{"formula": "amorphous Si80Ti20 oxynitride with 9% N", "xc": "ML-DFT (r2SCAN)", "remark": "a learned potential made the glass", "estimated band gap including tail states [eV]": 2.58}
{"formula": "crystalline NiW/HfSiO₄ interface", "xc": "ML-DFT (r2SCAN)", "remark": "a learned potential made the glass; this method failed a lab check", "metal gate effective work function [eV]": 4.46}
{"formula": "Fm-3m KI(110) on P-4m2 InGaP2(100) [zincblende (110)]", "xc": "ML-r2SCAN+rVV10 with HSE06 band edges", "valence band offset Ev(KI) − Ev(InGaP₂) [eV]": -1.63}
{"formula": "RhGe on diamond(110)", "xc": "ML-r2SCAN with HSE06 band edges", "remark": "this method failed a lab check", "n-type Schottky barrier height [eV]": 4.30}